Machine-learning estimates, not calculations

Calculations on Ag2BaSnS4 (010) deposited on germanium disulfide (001) with ML-r2SCAN+rVV10 yield an interfacial work of separation of 0.18 J/m^2. Calculations on P63/mmc WB2(0001) on Pmmn Cu3Al(100) with ML-r2SCAN+rVV10 yield an interfacial work of separation of 4.31 J/m^2. With ML-r2SCAN+rVV10, we obtain for Imm2 Cu2GeTe3(101) on Im-3m V(110) an interfacial work of separation of 2.84 J/m^2. Calculations on molybdenum mononitride (10-10) deposited on iridium monosilicide (101) with ML-r2SCAN+rVV10 yield an interfacial work of separation of 2.93 J/m^2. Calculations on magnesium germanium phosphide (001) deposited on yttrium nitride (100) with ML-r2SCAN+rVV10 yield an interfacial work of separation of 1.44 J/m^2. Calculations on Pt2B (0001) deposited on magnesium pyrovanadate (010) with ML-r2SCAN+rVV10 (remark: this method failed a lab check: work of separation) yield an interfacial work of separation of 0.91 J/m^2. Calculations on iridium (100) deposited on cadmium cyanamide (11-20) with ML-r2SCAN+rVV10 (remark: this method failed a lab check: work of separation) yield an interfacial work of separation of 1.72 J/m^2. With ML-r2SCAN+rVV10, we obtain for MgAl2C2 (0001) deposited on CsS (010) an interfacial work of separation of 0.49 J/m^2. Calculations on diiron boride (101) deposited on strontium zinc oxide (101) with ML-r2SCAN+rVV10 (remark: this method failed a lab check: work of separation) yield an interfacial work of separation of 1.29 J/m^2. With ML-r2SCAN+rVV10, we obtain for strontium (001)/nickel germanide (111) (remark: this method has passed no lab check, and failed one on pairs that react) an interfacial work of separation of 1.8 J/m^2. With ML-r2SCAN+rVV10, we obtain for silver (110) deposited on dinickel boride (101) an interfacial work of separation of 2.56 J/m^2. With ML-r2SCAN+rVV10, we obtain for chromium (110)/molybdenum monoboride (112) (remark: this method has passed no lab check, and failed one on pairs that react) an interfacial work of separation of 4.36 J/m^2. Calculations on tin (100) deposited on YCo5 (11-21) with ML-r2SCAN+rVV10 yield an interfacial work of separation of 2.86 J/m^2. With ML-r2SCAN+rVV10, we obtain for cubic tantalum nitride (100) deposited on Zr2InN (0001) an interfacial work of separation of 3.09 J/m^2. With ML-r2SCAN+rVV10, we obtain for hafnium trisulfide (001) deposited on tribarium silicate (001) an interfacial work of separation of 0.44 J/m^2. With ML-r2SCAN+rVV10, we obtain for lithium chloride (100) deposited on rhombohedral indium monoselenide (0001) an interfacial work of separation of 0.24 J/m^2. With ML-r2SCAN+rVV10, we obtain for zinc thiogallate (100) deposited on Ca4Bi2O (001) an interfacial work of separation of 0.44 J/m^2. Calculations on tetragonal yttrium disilicide (101) deposited on lanthanum niobate (010) with ML-r2SCAN+rVV10 (remark: this method failed a lab check: work of separation) yield an interfacial work of separation of 1.02 J/m^2. With ML-r2SCAN+rVV10, we obtain for rubidium bromide (110) deposited on boron arsenide (110) an interfacial work of separation of 0.45 J/m^2. With ML-r2SCAN+rVV10, we obtain for YGa2 (11-20) deposited on Ti3Ge (110) an interfacial work of separation of 2.53 J/m^2. Calculations on YPd3 (111) deposited on SiGe (110) with ML-r2SCAN+rVV10 (remark: this method failed a lab check: work of separation) yield an interfacial work of separation of 2.68 J/m^2. Calculations on cobalt distannide (110) deposited on NbBO4 (110) with ML-r2SCAN+rVV10 (remark: this method failed a lab check: work of separation) yield an interfacial work of separation of 0.96 J/m^2. Calculations on titanium monosilicide (210) deposited on TmIn3 (100) with ML-r2SCAN+rVV10 yield an interfacial work of separation of 2.04 J/m^2. Calculations on ThIr5 (10-10) deposited on divanadium carbide (111) with ML-r2SCAN+rVV10 yield an interfacial work of separation of 5.07 J/m^2. Calculations on LiPb (10-11) deposited on gold (111) with ML-r2SCAN+rVV10 yield an interfacial work of separation of 1.82 J/m^2. With ML-r2SCAN+rVV10, we obtain for RbDyO2 (10-14) deposited on ceria (110) an interfacial work of separation of 1.34 J/m^2. Calculations on F-43m GaP(111)B on P-3m1 CaCd2As2(0001) with ML-r2SCAN+rVV10 yield an interfacial work of separation of 1.2 J/m^2. With ML-r2SCAN+rVV10, we obtain for copper gallium diselenide (101) deposited on thallium bromide (110) an interfacial work of separation of 0.36 J/m^2. Calculations on YGe3 (001) deposited on technetium (0001) with ML-r2SCAN+rVV10 yield an interfacial work of separation of 3.2 J/m^2. Calculations on titanium trisulfide (10-1) deposited on gallium arsenide (110) with ML-r2SCAN+rVV10 yield an interfacial work of separation of 0.42 J/m^2. Calculations on calcium bromide (010) deposited on barium chloride (100) with ML-r2SCAN+rVV10 yield an interfacial work of separation of 0.51 J/m^2. With ML-r2SCAN+rVV10, we obtain for polonium (100) deposited on magnesium metagermanate (110) (remark: this method failed a lab check: work of separation) an interfacial work of separation of 0.4 J/m^2.